Learned estimates of DFT results for possibly hypothetical materials (not simulated directly).

Task: estimate the ML-DFT-HSE06 result for SrNd2ZnS5 (I4/mcm).
Answer: high-frequency relative permittivity 6.26

Q: What does an ML model of a dielectric-dependent hybrid + spin-orbit coupling give for β-AlGaO3/β-Ga2O3 on β-Al0.5In0.25Ga1.25O3(010) (remark: this method failed a lab check)?
A: The E_v(β-AlGaO3) - E_v(β-Ga2O3) is -0.01 eV.

Task: estimate the ML-DFT-r2SCAN result for Cr5Cu2B (I4/mcm).
Answer: bulk elastic modulus 121 GPa

Q: What does ML-DFT-r2SCAN give for a (041)-oriented surface of K2ThGe2O6 (C2/m) (from the bulk band edges)?
A: The ionization potential (IP) is 4.95 eV.